Machine-learning estimates, not calculations

Within ML-HSE06, S on O's site next to Zr on Be's site in wurtzite BeO is found to have an energy gain upon S_O(-2) + Zr_Be(-2) → S_O–Zr_Be(-4) of 1.23 eV.
N on O's site next to Sc on Si's site in alpha-quartz SiO2 [P3221] was studied in ML-HSE06 (remark: shallow levels aren't counted), where its E(+1/0) − E_VBM equals 1.73 eV.
Within ML-predicted HSE06, a single K interstitial and one Co atom in an interstitial position side by side in wurtzite ZnO [P63mc] is found to have a binding energy (positive if they attract) (Fermi level at the conduction band's bottom) of -0.38 eV.
Within ML-HSE06, a complex of one Be atom in place of a host Cu atom and a single N atom replacing O at nearest-neighbour separation in Cu2O [Pn-3m] is found to have a binding energy (positive if they attract) (Fermi level at mid-gap) of 1.16 eV.
Within estimated HSE06, the Te-on-O substitution and Sr occupying one Ti site side by side in rutile TiO2 (remark: shallow levels aren't counted) is found to have a position of the 0/-2 level above the VBM of 1.64 eV.
An Y atom occupying a B site beside a Lu_B substitution in h-BN [P63/mmc] was studied in ML-estimated HSE06 (remark: shallow levels aren't counted), where its ε(0/-1) − E_V equals 4.93 eV.
S at a site normally held by Se and a single P atom replacing Se on neighbouring sites in 2H-WSe2 was studied in ML-estimated HSE06, where its binding energy, neutral complex from neutral partners equals -0.02 eV.
Within ML-estimated r2SCAN, diffusing Co interstitials in charge state +3 in wurtzite GaN is found to have an energy barrier for diffusion (excluding formation) of 2.2 eV.
In replacing a C atom beside substitutional As on the Si sublattice in 4H-SiC was studied in ML-estimated HSE06 (remark: shallow levels aren't counted), where its ε(+2/+1) measured down from the conduction band edge equals 2.68 eV.
An interstitial Co atom and As at a site normally held by Hf on neighbouring sites in m-HfO2 was studied in estimated HSE06, where its binding energy for E_F pinned at the host's own trapped hole's level equals -0.07 eV.
S on the N sublattice and N occupying one Si site side by side in β-Si3N4 [P63/m] was studied in surrogate HSE06 (remark: shallow levels aren't counted), where its transition level for +1/0 relative to the VBM equals 1.49 eV.
A nearest-neighbor pair of a Na_Ga substitution and Mn substituting for Ga in zinc-blende GaSb [F-43m] was studied in ML-predicted HSE06, where its energy gain upon Mn_Ga(0) + Na_Ga(-1) → Mn_Ga–Na_Ga(-1) equals 0.2 eV.
Within ML-predicted r2SCAN, the Co interstitial carrying total charge +3 in Ge [Fd-3m] (diamond-cubic) is found to have an activation energy for migration of 0.72 eV.
Within estimated HSE06, one C atom in place of a host O atom with a vacancy left by a missing O atom as its nearest neighbour in rutile SnO2 is found to have a binding energy of the complex formed via C_O(+2) + v_O(0) → C_O–v_O(+2) of 1.21 eV.
Within ML-estimated HSE06, the As_Ca-Sr_Ca pair in α-CaF2 (remark: shallow levels aren't counted) is found to have a +2/+1 level, VBM-referenced of 2.4 eV.
Within ML-HSE06, Ru in interstitial configuration [+3] in rhombohedral LiTaO3 is found to have a migration energy of 2.6 eV.
B on Ga's site next to interstitial Cl in zinc-blende GaAs was studied in ML-predicted HSE06, where its complex binding energy, B_Ga(0) + Cl_i(0) → B_Ga–Cl_i(0) equals 0.43 eV.
Within surrogate HSE06, Sr substituting for W directly beside one O atom in place of a host S atom in bulk 2H-WS2 is found to have a charge-conserving binding energy for O_S(0) + Sr_W(-2) → O_S–Sr_W(-2) of 0.95 eV.
Within estimated HSE06, the F_O-Ga_O pair in sinoite (Si2N2O) is found to have an energy lowering upon pairing, F_O(+1) + Ga_O(+3) → F_O–Ga_O(+4) of -1.19 eV.
Within estimated HSE06, K substituting for Zn adjacent to Cu on the Zn sublattice in cubic ZnSe (remark: shallow levels aren't counted) is found to have a (-1/-2) level measured from the valence band maximum of 1.04 eV.
One F atom in place of a host O atom directly beside an extra F atom between lattice sites in β-Ga2O3 was studied in ML-predicted HSE06, where its binding energy of the complex formed via F_O(+1) + F_i(+1) → F_O–F_i(+2) equals -0.02 eV.
Within surrogate HSE06, a complex of arsenic in place of one nitrogen atom and substitutional tin on the aluminum sublattice in wurtzite AlN is found to have a binding energy with the Fermi level at the conduction band's bottom of 0.69 eV.
Within ML-HSE06, the N_C-Te_C complex in diamond (remark: shallow levels aren't counted) is found to have a E_C − ε(+1/0) of 1.3 eV.
Within ML-predicted HSE06, the W-on-Zr substitution and a single Ca atom replacing Zr on neighbouring sites in m-ZrO2 (remark: shallow levels aren't counted) is found to have a transition level above valence band (+3/+2) of 0.21 eV.
Within ML-estimated HSE06, carbon on the oxygen site beside beryllium replacing an aluminum atom in α-Al2O3 is found to have a binding energy, neutral complex from neutral partners of 2.75 eV.
Within ML-estimated HSE06, Lu on the Hf site beside Ga replacing a Zr atom in HfZrO4 [Pc] (an ordered alloy) is found to have a neutral complex dissociation energy of 0.91 eV.
Within ML-predicted HSE06, a Si vacancy beside Te substituting for O in zircon (ZrSiO4) (remark: shallow levels aren't counted) is found to have a thermodynamic 0/-1 level above the valence band of 3.24 eV.
Within ML-HSE06, S substituting for Ge paired with Sb substituting for Si in SiGe, ordered as zinc blende (the real alloy is random) (remark: shallow levels aren't counted) is found to have a E(+1/0) − E_VBM of 1.04 eV.
Vacancy-mediated Ga_Ni (V_Ni partner) in fluorite-type NiSi2 was studied in ML-r2SCAN, where its rate-limiting migration barrier equals 3.41 eV.
The first-neighbour pair formed by a single Mg atom replacing In and the Cd-on-In substitution in bixbyite In2O3 was studied in ML-estimated HSE06 (remark: shallow levels aren't counted), where its position of the -1/-2 level above the VBM equals 1.46 eV.
Within ML-predicted HSE06, the Mo_Ge-Cu_i complex in quartz-type GeO2 is found to have a binding energy (Fermi level at mid-gap) of 0.11 eV.
Within ML-HSE06, a complex of a single Cl atom replacing P and a single Cu interstitial at nearest-neighbour separation in zinc-blende InP [F-43m] is found to have a binding energy evaluated at the conduction band's bottom of 0.29 eV.